Neural-network predictions for real and hypothetical materials (not first-principles results):

When Li<sub>3</sub>SbSe<sub>3</sub> (No. 161) is calculated with ML-DFT-r2SCAN, the birefringence is 0.187. When Ca<sub>2</sub>AlTaO<sub>6</sub> (No. 225) is calculated with ML-DFT-r2SCAN, the birefringence is 0.004. When BaCo<sub>2</sub>P<sub>2</sub>O<sub>8</sub> (No. 142) is calculated with ML-DFT-HSE06, the birefringence is 0.015. We ran ML-DFT-HSE06 on Ca3Y3(BO3)5 (P63mc) and found that its birefringence is 0.017. We ran ML-r²SCAN and PBEsol+U on BeMnS<sub>2</sub> (No. 119) and found that its birefringence is 0.040. When Ti<sub>2</sub>S<sub>4</sub>O<sub>9</sub> (No. 165) is calculated with ML-r²SCAN+U and HSE06, the birefringence is 0.200. When TlLuSe<sub>2</sub> (No. 166) is calculated with ML-DFT-HSE06, the birefringence is 0.145. When KTcF<sub>6</sub> (No. 225) is calculated with ML-DFT-HSE06, the birefringence is 0.000. We ran ML-HSE06, on the structure from r²SCAN+U, of the electrons alone, at long wavelengths on PrBiHf<sub>2</sub>O<sub>7</sub> (No. 51) and found that its birefringence is 0.041. We ran ML-DFT-r2SCAN on C<sub>15</sub>H<sub>11</sub>NS (No. 36) and found that its birefringence is 0.400. When TcHg3S2F6 (No. 164) is calculated with ML-DFT-HSE06, the birefringence is 0.243. We ran ML-DFT-HSE06 on W<sub>2</sub>MoTe<sub>4</sub>Se<sub>2</sub> (No. 156) and found that its birefringence is 1.477. When BaSrZrGeO6 (P-1) is calculated with ML-DFT-HSE06, the birefringence is 0.011. When Bi<sub>3</sub>In<sub>5</sub>Se<sub>12</sub> (No. 12) is calculated with ML-DFT-HSE06, the birefringence is 0.326. We ran ML-DFT-HSE06 on NaInSiO<sub>4</sub> (No. 62) and found that its birefringence is 0.026. When zirconium oxynitrate (No. 14) is calculated with ML-DFT-r2SCAN, the birefringence is 0.103. We ran ML-HSE06, of the electrons alone, at long wavelengths on Bi<sub>3</sub>Al<sub>5</sub>S<sub>12</sub> (No. 2) and found that its birefringence is 0.198. We ran ML-r²SCAN and r²SCAN+rVV10 on SrMg<sub>2</sub>AsSb (No. 156) and found that its birefringence is 0.044. We ran ML-DFT-HSE06 on BaSr3Zr4O12 (Pm) and found that its birefringence is 0.004. When Sr<sub>2</sub>Mg<sub>3</sub>O<sub>5</sub> (No. 12) is calculated with ML-DFT-r2SCAN, the birefringence is 0.023. We ran ML-DFT-HSE06 on Cs<sub>3</sub>BS<sub>3</sub> (No. 15) and found that its birefringence is 0.128. When CrGeTaSe6 (P42nm) is calculated with ML-DFT-HSE06, the birefringence is 0.622. When TlAuS<sub>2</sub> (No. 63) is calculated with ML-r²SCAN and r²SCAN+rVV10, the birefringence is 0.594. We ran ML-r²SCAN and HSE06 on NaMg<sub>3</sub>SbO<sub>6</sub> (No. 5) and found that its birefringence is 0.023.